Values estimated by a neural network for real and hypothetical materials

Compound & Method & Remark & Static dielectric constant \\
\hline
non-crystalline Ge39Ti5Te56 & ML-r2SCAN & a learned potential made the glass & 29.5 \\
amorphous Hf63K19B12Li6 oxide & ML-r2SCAN & a learned potential made the glass & 14.0 \\
non-crystalline 66SiO2–25CaO–9MgO (mol%) & ML-r2SCAN & a learned potential made the glass & 6.66 \\
amorphous Sb40Se39Te21 & ML-r2SCAN & a learned potential made the glass & 36.8 \\
non-crystalline 88.8GeO2–7Al2O3–4.3TiO2 (mol%) & ML-r2SCAN & a learned potential made the glass & 6.15 \\
amorphous Ti54B46 oxide & ML-r2SCAN & a learned potential made the glass & 13.9 \\
non-crystalline 35.8HfO2–32.4TeO2–15.6Al2O3–16.2SiO2 (mol%) & ML-r2SCAN & a learned potential made the glass & 12.4 \\
non-crystalline Al0.83Si0.12Hf0.05O0.634N0.634 & ML-r2SCAN & a learned potential made the glass & 10.0 \\
amorphous Sn42Mg26Zn18W14 oxide & ML-r2SCAN & a learned potential made the glass & 14.1 \\
non-crystalline Ge46Sb7Se43Te4 & ML-r2SCAN & a learned potential made the glass & 22.9 \\
non-crystalline Si21As32Te22Se25 & ML-r2SCAN & a learned potential made the glass & 10.3 \\
non-crystalline Hf0.87La0.13O1.029N0.604 & ML-r2SCAN & a learned potential made the glass & 23.9 \\
non-crystalline 81.7ZnO–11.2In2O3–7.1Y2O3 (mol%) & ML-r2SCAN & a learned potential made the glass & 14.2 \\
non-crystalline Si0.8Hf0.2O0.839N0.774 & ML-r2SCAN & a learned potential made the glass & 8.6 \\
non-crystalline Ge44Se47Te9 & ML-r2SCAN & a learned potential made the glass & 18.2 \\
amorphous Si58Al35La7 oxide & ML-r2SCAN & a learned potential made the glass & 6.27 \\
non-crystalline Si0.83Zr0.17O1.15N0.567 & ML-r2SCAN & a learned potential made the glass & 7.42 \\
amorphous Si51Zn28Ag21 oxide & ML-r2SCAN & a learned potential made the glass & 7.7 \\
non-crystalline Si0.62Al0.2La0.18O0.724N0.724 & ML-r2SCAN & a learned potential made the glass & 11.3 \\
non-crystalline Si0.9Ca0.1O1.502N0.265 & ML-r2SCAN & a learned potential made the glass & 5.42 \\
amorphous Ta49Al31Ba20 oxide & ML-r2SCAN & a learned potential made the glass & 13.4 \\
non-crystalline Mg0.8Zn0.2O0.069N0.621 & ML-r2SCAN & a learned potential made the glass & 12.0 \\
amorphous B33Al32Si28Zn7 oxide & ML-r2SCAN & a learned potential made the glass & 5.24 \\
amorphous Mo77Si12Al11 oxynitride with 50% N & ML-r2SCAN & a learned potential made the glass & 19.1 \\